Surrogate-model predictions

Task: estimate the ML-estimated r²SCAN+rVV10 result for a Cu3Sn(100)/niobium gallium carbide (0001) stack.
Answer: work of interfacial separation 3.8 J/m^2

Task: estimate the ML-estimated r²SCAN+rVV10 result for a niobium(100)/TiGa3(101) stack.
Answer: work of interfacial separation 3.8 J/m^2

Task: estimate the ML-estimated r²SCAN+rVV10 result for a Hf5Ge3(10-10)/SmSF(001) stack (remark: this method failed a lab check: work of separation).
Answer: work of interfacial separation 2.4 J/m^2

Task: estimate the ML-estimated r²SCAN+rVV10 result for the beryllium aluminate (100)/zinc(0001) interface (remark: this method failed a lab check: a work of adhesion's change between two substrates).
Answer: work of separation (WoS) 1.1 J/m^2

Q: What does ML-estimated r²SCAN+rVV10 give for a hafnium monosilicide (110)/dysprosium chloride (021) stack (remark: this method failed a lab check: work of separation)?
A: The work of interfacial separation is 0.7 J/m^2.

Q: What does ML-estimated r²SCAN+rVV10 give for a K2Pt(110)/OsAl2(101) stack?
A: The work of interfacial separation is 1.8 J/m^2.

Q: What does ML-estimated r²SCAN+rVV10 give for P63/mmc Hf(10-10) on Fm-3m ThN(100)?
A: The work of interfacial separation is 2.6 J/m^2.

Q: What does ML-estimated r²SCAN+rVV10 give for a cadmium(0001)/divanadium carbide (010) stack?
A: The work of interfacial separation is 2.2 J/m^2.